Wherever a method is named below, the value is a machine-learned estimate of what it would give, not a calculation or measurement. Some random noise has been added.

Using estimated HSE06 hybrid DFT, we find that the binding energy (positive if they attract) (between neutral defects) for Nb on Sr's site next to Sb on O's site in tetragonal SrTiO3 (I4/mcm) is about 4.1 eV.
Method: estimated r2SCAN meta-GGA; property: interfacial dopant segregation energy; structure: aluminum at an interstitial site at the boundary between germanium(110) and a film of ZrVSi (remark: an idealized interface); value: -3.3 eV.
With estimated r2SCAN meta-GGA, the relaxed adhesion energy (work per area to split the interface, minimized over which surface keeps the impurity) for the iridium(111)/ruthenium dioxide (101) interface with nitrogen impurities at 1.0e15 cm⁻² (remark: not checked against measurements) is about 0.9 J/m².
With exchange and correlation described by estimated HSE06 hybrid DFT, the binding energy Eb for neutral pair from neutral constituents (positive means attraction) for a complex of palladium in an interstitial position and magnesium replacing germanium in zinc-blende SiGe (F-43m, cubic, an ordered alloy) is about 2.1 eV.
Going by estimated r2SCAN meta-GGA, the relaxed separation work for platinum(111) on ceria(111) with sulfur at 2/3 monolayer coverage trapped beneath the film (remark: not checked against measurements) should be 0.2 J/m².
In this work, the pair binding energy (energy released on pairing) for neutral defects for the W(i)–Y(Si) pair in zinc-blende SiGe (long-range-ordered alloy) at the estimated HSE06 hybrid DFT level is 1.93 eV.
The estimated r2SCAN meta-GGA result for the interfacial segregation energy of boron at a site normally held by Si sitting between the lutetium film and the silicon(111) surface (remark: an idealized interface) is -1.71 eV.
The complex binding energy for neutral pair from neutral constituents (energy cost of separating the pair) that estimated HSE06 hybrid DFT assigns to the Ga_Si–Y_Si complex in zinc-blende Si0.5Ge0.5 (#216, ordered arrangement of the alloy atoms) is about 0.9 eV.
If estimated r2SCAN meta-GGA is used for one aluminum atom in place of a host Si atom at the interface between lanthanum tristannide and SiGe(110) (remark: an idealized interface), the resulting dopant segregation energy (best interface site relative to the semiconductor interior, negative if the interface is preferred) is -0.82 eV.
Our estimated r2SCAN meta-GGA estimate of the segregation energy per atom (most stable interface position minus a position inside the semiconductor) for a single boron atom replacing Si at the silicon(110) face beneath a layer of Nb₃Rh (remark: an idealized interface) is about -1.12 eV.
